Crystal & Space group & Case & Theory & Remark & Result \\
\hline
fcc platinum & - & dilute Si solute & ML-r2SCAN & - & heat of solution from its element -1.40 eV \\
two-layer SnSeS & - & - & ML-r2SCAN+rVV10 & this method failed a lab check & work of separation 0.250 J/m² \\
La2O3/SiO2-doped HfO2 glass (8.7 mol% La2O3 and 5.4 mol% SiO2) & - & - & ML-r2SCAN+rVV10 & a learned potential made the glass & formation energy -3.72 eV/atom \\
amorphous Be0.6Zr0.4O1.4 on monolayer MoS2 & - & - & ML-r2SCAN with hybrid band edges & a learned potential made the glass; this method failed a lab check & electron barrier 2.61 eV \\
NiHfN2 & P6_3/mmc & - & ML-r2SCAN & - & formation energy -0.92 eV per atom \\
Rb2Ni3Te4 & P6222 & - & ML-HSE06 & - & predicted band gap 1.29 eV \\
SrLaAlSe4 & I4mm & - & ML-r2SCAN, without spin-orbit coupling, over all directions & - & mean electron effective mass 0.40 electron masses \\
Y3Ag2 & R-3 & - & ML-r2SCAN & - & resistivity at 300 K 187 μΩ cm \\
Rb5Te & Pmmn & (012) surface & ML-r2SCAN & - & work function 1.96 eV \\
MoUS6 & P2/c & - & ML-r2SCAN+U & - & bulk modulus 26.6 GPa \\
Ta(110) on Pd2Si(0001) (Fe2P structure) & - & - & ML-r2SCAN+rVV10 & this method failed a lab check & work of separation 3.89 J/m² \\
YFeSi3 & Cmmm & (201)-oriented surface & ML-r2SCAN & - & adsorption energy of OH by r2SCAN -1.58 eV \\
film of HoMg (110) on AlInN2 (010) [wurtzite (10-10)] & - & - & ML-r2SCAN+rVV10 with HSE06 band edges & this method failed a lab check; 4f levels left out & electron barrier 0.44 eV \\
InPaV2O8 & I-4 & - & ML-r2SCAN+rVV10 & - & mean electron effective mass 5.3 electron masses \\
YAlO3 (110) on PbO (100) & - & - & ML-r2SCAN+rVV10 & this method failed a lab check & work of separation 0.45 J/m² \\
film of Pt (111) on Ba3Nb2O8 (0001) & - & - & ML-r2SCAN+rVV10 with HSE06 band edges & this method failed a lab check & electron barrier 3.59 eV \\